Estimates, from a fitted model

# ML-estimated volume per atom [Å³/atom]; ML-estimated coefficient of thermal conductivity [W/mK]; ML-estimated Vickers hardness [GPa]; ML-estimated melting point [K]
CuNiSnS4: 18.2 1.6 3.30 1100
F3KPb: 19.6 1.1 1.15 880
CaSi6Se6BrO2: 26 1.3 2.60 950
RbYb(WO4)2 (C2/c): 13.3 3.0 6.4 1700
Sr3Cr3FeBi6Sb2: 27 3.2 1.77 1100
EuC2S2O2: 17.7 2.1 2.67 820
Ge2H6MnO6: 10.7 1.6 2.10 650
Ru(SeS3)2: 23 3.4 1.88 630
Li3Co2S4: 16.9 2.9 2.53 1200
HgBiSe2I: 30 0.42 0.64 830
AlH12C3N: 9.8 2.3 1.30 310
H6FeC10NSe2Cl4: 15.3 2.0 1.81 550
FeHO: 8.8 4.5 4.12 980
Be13Br: 9.4 46 11.7 1800
Cr2SmS: 17.5 4.5 5.3 1900
TlMnSClO4: 17.1 1.1 1.61 920
K2CuH4S2O10: 11.6 1.9 2.63 720
FeMgCo4: 12.5 31 3.66 1400
LaO0.72F0.28BiSe2: 25 1.1 1.65 1400
ClHo21O34Rb6: 15.8 2.0 6.6 2300
As3CsO12Sn2: 15.1 4.1 4.99 1400
AgKI2: 37 0.41 0.247 690
RbCrBr3: 31 0.66 0.87 920
Y4Zn7S13: 22 1.9 3.12 1500